Properties predicted by machine learning for known or invented materials (not simulated directly).

We ran ML-r2SCAN+rVV10 with HSE06 band edges on the Fm3̄m NbN(100)/P6₃/mmc WSe₂(0001) contact (remark: this method failed a lab check) and found that its electron Schottky barrier is 0.3 eV.
When rhombohedral Ni₄Ta₅As₄ in R3̄m is calculated with ML-DFT-r2SCAN, the bulk modulus B0 is 208 GPa.
We ran ML-r2SCAN+rVV10 with HSE06 band edges on Cu(001) on a CaMoO₄(001) (scheelite structure) substrate and found that its electron Schottky barrier is 0.5 eV.
When tetragonal TaTi₂Si₂ in P4/mbm is calculated with ML-DFT-r2SCAN, the electrical resistivity at 300 K is 17 micro-ohm cm.
We ran ML-HSE06 with spin–orbit coupling on Sn₀.₀₆₂₅Ge₀.₉₃₇₅/Si₀.₄₃₇₅Ge₀.₅Sn₀.₀₆₂₅ on Si₀.₇₅Ge₀.₂₅(001) (remark: this method failed a lab check) and found that its ΔEc (Si₀.₄₃₇₅Ge₀.₅Sn₀.₀₆₂₅ relative to Ge₀.₉₃₇₅Sn₀.₀₆₂₅) is -0.2 eV.
When perovskite ScSmO₃ is calculated with ML-DFT-r2SCAN (remark: without LO-TO splitting), the highest phonon wavenumber at q = 0 (without LO–TO splitting) is 672 cm^-1.
When monoclinic NaK₄SeI₉ in Pm is calculated with ML-r2SCAN+rVV10, the conduction-band effective mass is 0.7 m₀.
When Ti as a dilute alloying solute in cubic Mn in Im3̄m is calculated with ML-DFT-r2SCAN, the solution energy referenced to the solute's elemental chemical potential is -0.4 eV.